Q: What does ML-DFT-r2SCAN give for the copper titanium selenide Cu<sub>2</sub>TiSe<sub>3</sub> (space group C2/m) (remark: without LO-TO splitting)?
A: The highest phonon wavenumber at q = 0 (without LO–TO splitting) is 310 1/cm.

Task: estimate the ML-r2SCAN+rVV10 with HSE06 band edges result for R-3m MgCN2(01-12) on F-43m SiC(110).
Answer: valence band offset (MgCN<sub>2</sub> relative to SiC) -1.41 eV

Task: estimate the ML-r2SCAN+rVV10 result for Cd and Sb on each other's sites in K4CdSbAs (space group R3m) (charge: 0).
Answer: E<sub>f</sub> (close antisite pair) 1.54 eV

Q: What does ML-DFT-r2SCAN give for the (21-30) surface of HfZr<sub>5</sub>Zn<sub>3</sub>In<sub>3</sub>Cu (space group P6<sub>3</sub>/mcm)?
A: The electron work function is 4.17 eV.

Task: estimate the ML-DFT-HSE06 result for tellurium-site fluorine in CeTe<sub>2</sub>O<sub>6</sub> (space group P2<sub>1</sub>/c) (remark: further charges may be stable).
Answer: (+/0) defect level above the top of the valence band 1.27 eV

Q: What does ML-r2SCAN+rVV10 give for Ba<sub>2</sub>SnO<sub>4</sub>(001) covered by Nb<sub>2</sub>AlC(0001) (remark: this method failed a lab check)?
A: The ideal work of separation is 1.18 J/m2.

Task: estimate the ML-r2SCAN+U result for spinel MnCr<sub>2</sub>O<sub>4</sub> (at 300 K).
Answer: phonon thermal conductivity of the isotopically pure crystal 38 W/m·K

Q: What does ML-DFT-PBEsol give for LaZr<sub>5</sub>Sc<sub>3</sub>Fe<sub>10</sub>Mo<sub>2</sub> (space group Immm)?
A: The shear modulus μ is 59 GPa.

Q: What does ML-DFT-r2SCAN give for Dy<sub>8</sub>Ta<sub>8</sub>PoSe<sub>7</sub>N<sub>16</sub> (space group P-1)?
A: The high-frequency relative permittivity is 9.8.

Q: What does ML-r2SCAN on a learned potential's paths give for calcium vacancy migration in calcium fluoride CaF<sub>2</sub> (space group P4<sub>2</sub>/mnm) (ion charge: 2, path: the easiest)?
A: The migration barrier is 1.23 eV.

Task: estimate the ML-DFT-r2SCAN result for CoSi9 (space group P-3m1).
Answer: ΔH<sub>f</sub> -0.01 eV atom⁻¹

Task: estimate the ML-r2SCAN+rVV10 with HSE06 band edges result for Hf on Nb's site in Ag3NbSe2Te2 (space group C2/m) (in the growth that favours it most) (remark: further charges may be stable).
Answer: formation energy for E<sub>F</sub> in the middle of the band gap 0.41 eV